Estimated by a model fitted to DFT

Within ML-r2SCAN+rVV10, ScGe2(010)/RbCaF3(110) (remark: this method failed a lab check: work of separation) is found to have a work per unit area to separate the interface into two free surfaces of 1.03 J/m^2.